Surrogate-model predictions

* Rh(111) on top of NiGe(011): surrogate r2SCAN+rVV10 (remark: this method has passed no lab check, and failed one on pairs that react) interface separation energy 3.35 J/m2
* Pm-3m YPd3(111) deposited on Im-3m Li(111): surrogate r2SCAN+rVV10 work of separation per unit area 1.97 J/m2
* Pmmn Cu3Sn(100) deposited on R-3m Ba2PCl(0001): surrogate r2SCAN+rVV10 (remark: this method failed a lab check: work of separation) work of separation per unit area 0.46 J/m2
* Pm-3m NdCd(110) deposited on Cmcm ScGe2(021): surrogate r2SCAN+rVV10 work of separation per unit area 2.19 J/m2
* Pm-3m Sc3InN(100) deposited on R3m CsGeI3(11-20): surrogate r2SCAN+rVV10 (remark: this method failed a lab check: work of separation) work of separation per unit area 1.56 J/m2
* Pm-3m TbZn(110) on P63/mmc Pt2Si3(0001): surrogate r2SCAN+rVV10 work of separation per unit area 2.92 J/m2
* Cmcm ScGe2(021) deposited on P63/mmc NiSb(10-11): surrogate r2SCAN+rVV10 work of separation per unit area 2.28 J/m2
* P63/mmc La(0001) deposited on Pnma Cr3C(001): surrogate r2SCAN+rVV10 work of separation per unit area 3.09 J/m2
* Fdd2 Y3Ge5(001) deposited on Pc Ag2ZnSiO4(010): surrogate r2SCAN+rVV10 (remark: this method failed a lab check: work of separation) work of separation per unit area 1.45 J/m2
* Pm-3m K3OI(100) deposited on I4/mcm Ba3SiO5(001): surrogate r2SCAN+rVV10 work of separation per unit area 1.01 J/m2
* Fd-3m LuIr2(100) on P-1 HfZrO4(001) [baddeleyite (001)]: surrogate r2SCAN+rVV10 (remark: this method failed a lab check: work of separation) work of separation per unit area 2.46 J/m2
* P63/mmc Ta2GaC(0001) deposited on P-3m1 Ge2Sb2Te5(0001): surrogate r2SCAN+rVV10 (remark: this method failed a lab check: work of separation) work of separation per unit area 2.42 J/m2
* P42/mnm RuO2(100) deposited on P63/mmc Zr(0001): surrogate r2SCAN+rVV10 work of separation per unit area 6.41 J/m2
* Pm-3m RuAl(100) deposited on Pm-3m VRh3(110): surrogate r2SCAN+rVV10 work of separation per unit area 5.53 J/m2
* Pm-3m LaSn3(100) on Pnma SrY2O4(001): surrogate r2SCAN+rVV10 (remark: this method failed a lab check: work of separation) work of separation per unit area 1.18 J/m2
* Pm-3n V3Ge(100) deposited on Pm-3m RbAu(110): surrogate r2SCAN+rVV10 (remark: this method failed a lab check: work of separation) work of separation per unit area 1.32 J/m2
* Cmc21 BaMgF4(010) deposited on Fm-3m RbBr(100): surrogate r2SCAN+rVV10 work of separation per unit area 0.33 J/m2
* P4/mmm CoPt(100) deposited on R-3 CaSnO3(10-14): surrogate r2SCAN+rVV10 (remark: this method failed a lab check: work of separation) work of separation per unit area 1.58 J/m2
* F-43m LiAlGe(110) deposited on P42/mnm TiO2(110): surrogate r2SCAN+rVV10 work of separation per unit area 0.97 J/m2
* P-6m2 MoP(10-10) deposited on I4/mcm Hf2Si(001): surrogate r2SCAN+rVV10 work of separation per unit area 4.34 J/m2
* Cmcm V2B3(111) deposited on Cmcm BaZnOS(010): surrogate r2SCAN+rVV10 (remark: this method failed a lab check: work of separation) work of separation per unit area 0.82 J/m2
* Fm-3m LaH2(111) deposited on Cmcm TiSi2(021): surrogate r2SCAN+rVV10 work of separation per unit area 2.13 J/m2
* Fd-3m LaRh2(111) deposited on Fd-3m Pd13Te3(111): surrogate r2SCAN+rVV10 work of separation per unit area 3.67 J/m2
* P63/mmc RhTe(10-11) deposited on R-3m NaHoS2(10-11): surrogate r2SCAN+rVV10 (remark: this method failed a lab check: work of separation) work of separation per unit area 1.1 J/m2
* Fm-3m Co(110) deposited on P63/mmc Cr2AlC(10-10): surrogate r2SCAN+rVV10 work of separation per unit area 2.61 J/m2
* P4/mmm TiAl(001) deposited on Cmcm ZrSi2(010): surrogate r2SCAN+rVV10 work of separation per unit area 5.12 J/m2
* I4/mmm Bi2O2Se(101) deposited on Pnma BiCuS2(001): surrogate r2SCAN+rVV10 work of separation per unit area 0.51 J/m2
* Pm-3m NiAl(110) deposited on P4/nmm AgLaOS(001): surrogate r2SCAN+rVV10 (remark: this method failed a lab check: work of separation) work of separation per unit area 1.76 J/m2
* Ce(111) on HfO2(210) (polar orthorhombic hafnia structure): surrogate r2SCAN+rVV10 (remark: this method failed a lab check: a work of adhesion's change between two substrates) interface separation energy 1.95 J/m2
* AgMg(110) on top of MoN(10−11): surrogate r2SCAN+rVV10 (remark: this method has passed no lab check, and failed one on pairs that react) interface separation energy 2.43 J/m2
* Fd-3m ZnAl2S4(110) deposited on Fm-3m Cs2PtCl6(110): surrogate r2SCAN+rVV10 work of separation per unit area 0.29 J/m2
* Pnma Ru2Si(010) on Cmcm NbB(001): surrogate r2SCAN+rVV10 work of separation per unit area 4.68 J/m2